Estimates for ideal, clean interfaces

When P-6m2 NbN(10-10) on Fm-3m CdF2(110) is calculated with ML-estimated r2SCAN+rVV10 (remark: this method failed a lab check: work of separation), the separation work is 1.02 J/m².